Tl5V3Ge5Rh2Br30(110) surface in P-1, triclinic (from the bulk band edges) was studied in ML-HSE06 hybrid DFT, where its ionization potential equals 6.56 eV.
Within ML-HSE06 hybrid DFT, BaCdAsF(101) surface in P4/nmm, tetragonal (from the bulk band edges) is found to have an ionization potential of 3.71 eV.
Within ML-HSE06 hybrid DFT, the (011) surface of CuMg2(PO4)2 in P-1 (from the bulk band edges) is found to have an ionization potential of 8.13 eV.
Within ML-r2SCAN meta-GGA, Sr15Pd5O24(0001) surface in R32, rhombohedral (from the bulk band edges) is found to have an ionization potential of 3.70 eV.
The (11-20) surface of Al3AsP2 in P31m (from the bulk band edges) was studied in ML-r2SCAN meta-GGA, where its ionization potential equals 5.75 eV.
Ra3Co2O7(001) surface in P2/c, monoclinic (from the bulk band edges) was studied in ML-HSE06 hybrid DFT, where its ionization potential equals 4.63 eV.
Within ML-HSE06 hybrid DFT, the (12-1) surface of Rb6V4Co2Mo3O20 in P2/c (from the bulk band edges) is found to have an ionization potential of 4.47 eV.
Within ML-r2SCAN+rVV10, CdZn2S3(010) surface in Cmc21, orthorhombic (from the bulk band edges) is found to have an ionization potential of 6.32 eV.
NdGeTaO6(010) surface in P312, trigonal (from the bulk band edges) was studied in ML-r2SCAN meta-GGA (remark: 4f levels left out), where its ionization potential equals 7.63 eV.
Within ML-HSE06 hybrid DFT, SiSbO(100) surface in Pbca, orthorhombic (from the bulk band edges) is found to have an ionization potential of 5.26 eV.
aluminium tantalate(010) surface in P2/c, monoclinic (from the bulk band edges) was studied in ML-HSE06 hybrid DFT, where its ionization potential equals 8.24 eV.
Within ML-HSE06 hybrid DFT, cubic scandium trifluoride(110) surface (from the bulk band edges) is found to have an ionization potential of 12.06 eV.
The (001) surface of ScGaS3 in Pnma (from the bulk band edges) was studied in ML-HSE06 hybrid DFT, where its ionization potential equals 7.04 eV.
Within ML-r2SCAN meta-GGA, Cd3BCNCl2(100) surface in Cm, monoclinic (from the bulk band edges) is found to have an ionization potential of 6.00 eV.
FeP2S4(001) surface in I-4, tetragonal (from the bulk band edges) was studied in ML-r2SCAN meta-GGA, where its ionization potential equals 5.62 eV.
Within ML-r2SCAN+rVV10, HgMo3Se6(20-21) surface in P-6m2, hexagonal (from the bulk band edges) is found to have an ionization potential of 5.16 eV.
Pu3Ga3Pb2C3O17(01-12) surface in R3, rhombohedral (from the bulk band edges) was studied in ML-r2SCAN meta-GGA, where its ionization potential equals 4.58 eV.
Within ML-HSE06 hybrid DFT, CaGd2Ge2O8(10-11) surface in P-3, trigonal (from the bulk band edges) is found to have an ionization potential of 7.56 eV.
Within ML-r2SCAN meta-GGA, the (102) surface of Pt4SeS3 in I-42m (from the bulk band edges) is found to have an ionization potential of 5.75 eV.
AcGa2BiS6(100) surface in Pnma, orthorhombic (from the bulk band edges) was studied in ML-r2SCAN+rVV10, where its ionization potential equals 6.42 eV.
MgRh2O4(001) surface in Pnma, orthorhombic (from the bulk band edges) was studied in ML-r2SCAN meta-GGA, where its ionization potential equals 5.54 eV.
K6SrSc4U2Se3S12(011) surface in P21/c, monoclinic (from the bulk band edges) was studied in ML-r2SCAN meta-GGA, where its ionization potential equals 4.44 eV.
Within ML-HSE06 hybrid DFT, BaP10(010) surface in Cmc21, orthorhombic (from the bulk band edges) is found to have an ionization potential of 4.78 eV.
C15H10ClNOS2(001) surface in P-1, triclinic (from the bulk band edges) was studied in ML-r2SCAN+U, where its ionization potential equals 5.31 eV.
Na2SeS(10-10) surface in P-6m2, hexagonal (from the bulk band edges) was studied in ML-HSE06 hybrid DFT, where its ionization potential equals 4.15 eV.
Within ML-HSE06 hybrid DFT, the (101) surface of Nb2Te3O11 in P21212 (from the bulk band edges) is found to have an ionization potential of 7.56 eV.
The (001) surface of Co4SnO8 in C2/m (from the bulk band edges) was studied in ML-HSE06 hybrid DFT, where its ionization potential equals 7.03 eV.
Within ML-r2SCAN meta-GGA, K2Ca2BiSb(102) surface in P4mm, tetragonal (from the bulk band edges) is found to have an ionization potential of 3.33 eV.
The (010) surface of Pb2CrSbO6 in P21/c (from the bulk band edges) was studied in ML-r2SCAN+U, where its ionization potential equals 5.52 eV.
Within ML-HSE06 hybrid DFT, magnesium niobate(101) surface in Pmma, orthorhombic (from the bulk band edges) is found to have an ionization potential of 8.11 eV.
LiAl3Tl2Br12(22-1) surface in C2, monoclinic (from the bulk band edges) was studied in ML-HSE06 hybrid DFT, where its ionization potential equals 7.81 eV.
Within ML-r2SCAN+U, the (211) surface of NiO in Fm-3m (from the bulk band edges) is found to have an ionization potential of 5.65 eV.